## Tm$_{2}$AgGe$_{2}$ (space group #127)
ML-r²SCAN results
universal elastic anisotropy (A$_{U}$): 0.51

## Y$_{2}$Zn$_{3}$Cu (space group #69)
ML-r²SCAN results
ρ × λ (best axis): 10.7 ×10⁻¹⁶ Ω m²